Machine-learning estimates, not calculations

formula & method & remark & work of separation [J/m^2] \\
\hline
TiN(100)/SrCuAs(0001) interface & ML-predicted r²SCAN+rVV10 & this method failed a lab check: work of separation & 0.61 \\
ScAl3(110)/SrSnO3(001) interface & ML-predicted r²SCAN+rVV10 & this method failed a lab check: work of separation & 2.9 \\
NbAs(103)/CoGa(111) interface & ML-predicted r²SCAN+rVV10 & - & 3.03 \\
ZnAl2Te4(100)/BaHfN2(001) interface & ML-predicted r²SCAN+rVV10 & - & 0.45 \\
Al(001) on YSi(111) (CrB structure) & ML-predicted r²SCAN+rVV10 & this method has passed no lab check, and failed one on pairs that react & 1.89 \\
Hf-terminated SrHfO3(010) covered by Li(110) & ML-predicted r²SCAN+rVV10 & this method failed a lab check: a work of adhesion's change between two substrates & 1.14 \\
MoO2(100) covered by Ba(110) & ML-predicted r²SCAN+rVV10 & this method has passed no lab check, and failed one on pairs that react & 1.9 \\
Pa(101)/BaCu4S3(010) interface & ML-predicted r²SCAN+rVV10 & this method failed a lab check: work of separation & 1.96 \\
SiTe2(0001)/RbCaF3(100) interface & ML-predicted r²SCAN+rVV10 & this method failed a lab check: work of separation & 0.22 \\
NiGe(101)/CsCl(110) interface & ML-predicted r²SCAN+rVV10 & this method failed a lab check: work of separation & 0.38 \\
As2Te3(100)/NdPO4(010) interface & ML-predicted r²SCAN+rVV10 & - & 0.2 \\
P4/nmm ZrSiS(001) on Fm-3m Co(110) & ML-predicted r²SCAN+rVV10 & - & 1.87 \\